Predictions of a model fitted to DFT for known or invented materials (not simulated directly):

1. YLa/amorphous Al₂O₃ interface: ML-r2SCAN meta-GGA (remark: a learned potential made the glass) rigid work of separation 3.53 J/m^2
2. SnTi on amorphous Al2O3: ML-r2SCAN meta-GGA (remark: a learned potential made the glass) rigid work of separation 0.80 J/m^2
3. crystalline Ti₃NbN₄/amorphous HfSiO₄ interface: ML-r2SCAN meta-GGA (remark: a learned potential made the glass) rigid work of separation 1.00 J/m^2
4. Mg₃Mo/amorphous HfO₂ interface: ML-r2SCAN meta-GGA (remark: a learned potential made the glass) rigid work of separation 1.92 J/m^2
5. Os₃Ti/amorphous ZrO₂ interface, with 4.5 interfacial O atoms per nm²: ML-r2SCAN meta-GGA (remark: a learned potential made the glass) rigid work of separation 3.49 J/m^2
6. AlSn on amorphous ZrO2 with 4.5 O/nm² between them: ML-r2SCAN meta-GGA (remark: a learned potential made the glass) rigid work of separation 3.15 J/m^2
7. crystalline Ta₃TiN₄/amorphous HfO₂ interface: ML-r2SCAN meta-GGA (remark: a learned potential made the glass) rigid work of separation 1.28 J/m^2
8. Ta3La on amorphous ZrO2: ML-r2SCAN meta-GGA (remark: a learned potential made the glass) rigid work of separation 2.95 J/m^2
9. crystalline Co₃Lu/amorphous HfO₂ interface: ML-r2SCAN meta-GGA (remark: a learned potential made the glass) rigid work of separation 3.43 J/m^2
10. Al₃Mo/amorphous Al₂O₃ interface: ML-r2SCAN meta-GGA (remark: a learned potential made the glass) rigid work of separation 1.39 J/m^2
11. Cu₃Au/amorphous SiO₂ interface: ML-r2SCAN meta-GGA (remark: a learned potential made the glass) rigid work of separation 0.32 J/m^2
12. AuSi₃/amorphous SiO₂ interface: ML-r2SCAN meta-GGA (remark: a learned potential made the glass) rigid work of separation 0.76 J/m^2